{"compound": "rhombohedral NaSiN2", "space_group": "No. 160", "system": "(10-14)-oriented surface", "method": "ML-r2SCAN", "surface energy [J m-2]": 0.63}
{"compound": "Ag2CuPSe4", "space_group": "I-4", "system": "interstitial Ni", "method": "an ML model of the study of a defect (r2SCAN, against HSE06's band edges)", "remark": "further charges may be stable", "energy of formation of the defect with the Fermi energy at the gap centre, in the growth limit that favours it [eV]": 1.50}
{"compound": "tetragonal PdGa2Se4", "space_group": "No. 122", "method": "ML-HSE06", "predicted band-gap energy [eV]": 1.43}
{"compound": "hexagonal Ca9Th4Si3N7", "space_group": "No. 183", "system": "(0001)-oriented surface", "method": "ML-r2SCAN", "work function Φ [eV]": 3.10}
{"compound": "amorphous Al53B27Si20 oxide", "method": "ML-r2SCAN with HSE06's shift", "remark": "a learned potential made the glass; this method failed a lab check", "predicted optical band gap (Tauc) [eV]": 6.49}
{"compound": "monoclinic AgAu5Se3", "space_group": "No. 15", "system": "(110)-oriented surface", "method": "ML-r2SCAN+rVV10", "surface energy [J m-2]": 0.51}
{"compound": "Zn3BN3", "space_group": "P3", "system": "temperature: 300", "method": "ML-r2SCAN", "r2SCAN-BTE orientationally averaged lattice thermal conductivity at 300 K in the isotopically pure limit [W/mK]": 6.2}
{"compound": "AgWSbO6", "space_group": "Pbcn", "system": "(110) surface, from the bulk band edges", "method": "ML-r2SCAN", "ionization potential (IP) [eV]": 6.94}
{"compound": "monoclinic C10H14BrN5O4", "space_group": "No. 11", "method": "ML-r2SCAN+rVV10", "average electron effective mass [mₑ]": 8.4}
{"compound": "triclinic KAc(SO4)2", "space_group": "No. 2", "system": "T = 300 K", "method": "ML-r2SCAN", "κ_lat without phonon-isotope scattering [W/mK]": 1.11}
{"compound": "Ba2ZrTiN4", "space_group": "P4mm", "method": "ML-r2SCAN", "average electron effective mass [mₑ]": 0.36}
{"compound": "cubic Cd", "space_group": "No. 225", "system": "dilute Ru impurity", "method": "ML-r2SCAN", "ΔH_sol (elemental solute reference) [eV]": 1.57}